Surrogate-model predictions

4H-SiC, Ge_Si-Re_Si pair by ML-predicted HSE06 (remark: shallow levels aren't counted) → transition level above valence band (0/-1) 2.7 eV